Predictions of a model fitted to DFT for materials that may not exist (not simulated directly):

Compound; Space group; System; Functional; Remark; Result
SrHf₀.₅Sn₀.₅O₃/SrSnO₃ heterojunction (substrate: SrZrO₃(001)); -; -; an ML model of a dielectric-dependent hybrid + SOC; this method failed a lab check; valence band offset ΔEv (positive if lower in SrSnO₃) 0.0 eV
orthorhombic Sr₂TiO₄; #70; Al on the Ti site (AlTi); ML-r2SCAN with HSE06 band edges; further charges may be stable; ε(0/1−) − Ev 1.7 eV
tetragonal AlMgZn₆; #123; -; ML-r2SCAN; -; enthalpy of formation 0.0 eV per atom
hexagonal Cs₃Sb; #194; -; ML-r2SCAN+rVV10; -; CBM effective mass 0.22 m_0
orthorhombic BaTl₂In₃Bi₃Au; #26; -; ML-HSE06; -; estimated VBM–CBM gap 0.0 eV
orthorhombic Na₄MgWO₆; #43; -; ML-r2SCAN+U; -; CBM effective mass 3 m_0
a-Sc₀.₄₄Si₀.₃₉Al₀.₁₇O₀.₄₀₅N₀.₈₆; -; -; ML-r2SCAN; a learned potential made the glass; static dielectric constant ε0 15
K2Fe2Se3; P21/c; -; ML-r2SCAN+U; -; estimated VBM–CBM gap 1.4 eV
Os2Si; Pnma; -; ML-r2SCAN; -; estimated VBM–CBM gap 0.0 eV
β-MnGa₂S₄; -; neutral vacancy on the Ga sublattice (VGa), Ga-rich growth conditions; ML-r2SCAN+rVV10; -; ΔEf 4.3 eV
monoclinic Ni₂Ag₈Zn; #12; -; ML-r2SCAN; -; unscreened plasma frequency 5.8 eV
BaSi3 on amorphous ZrO2 with 4.5 O/nm² between them; -; -; ML-r2SCAN; a learned potential made the glass; unrelaxed interfacial separation energy per unit area 2.7 J/m²
cubic Cr₆GaAs; #200; -; ML-r2SCAN+rVV10; -; enthalpy of formation 0.0 eV per atom
hexagonal Tm₃Sc₂Ti₃P₃Rh₆; #189; -; ML-r2SCAN; 4f levels left out; estimated VBM–CBM gap 0.0 eV
Mg12In12Sn3Pb; Pm; -; ML-r2SCAN; -; modulus of rigidity 14 GPa
Na3TlAg2O6; C2/m; interstitial H; an ML model of the study of a defect (r2SCAN+rVV10, against HSE06's band edges, with one trapped carrier's self-interaction removed); further charges may be stable; E_f(defect) at EF = (EV + EC)/2 for the most favorable chemical potentials 0.3 eV
orthorhombic Mg₂Al₂Cu₈Bi₄O₁₅; #46; -; ML-r2SCAN; -; B0 82 GPa
orthorhombic Na₂VO₂(PO₄); #39; -; ML-HSE06; -; ε∞ 2.7
LuSbO4; C2/c; (010) surface; ML-r2SCAN; -; surface energy σ 0.9 J/m²
monoclinic Bi₄Sb₃Te; #6; (100) facet; ML-r2SCAN+rVV10; -; surface energy σ 0.4 J/m²
amorphous 72.6ZrO₂–27.4La₂O₃ (mol%); -; -; ML-r2SCAN with HSE06's shift; "a learned potential made the glass; this method failed a lab check"; estimated Tauc band gap 5.2 eV
amorphous 66.1Al₂O₃–17.4Y₂O₃–16.5SiO₂ (mol%); -; -; ML-r2SCAN+rVV10; a learned potential made the glass; E_form -3.3 eV per atom
β-AlGaO3/β-Al1.5In0.25Ga0.25O3 on β-Al0.75Ga1.25O3(001); -; -; an ML model of a dielectric-dependent hybrid + SOC; this method failed a lab check; valence band offset ΔEv (positive if lower in β-Al₁.₅In₀.₂₅Ga₀.₂₅O₃) 0.1 eV
tetragonal KNaMgSnSe₄; #112; -; ML-HSE06; -; estimated VBM–CBM gap 2.7 eV